| crystal | space group | method | valence-band Fröhlich constant |
|---|---|---|---|
| BaH$_5$In | Pnma | ML-DFT (r2SCAN) | 2.6 |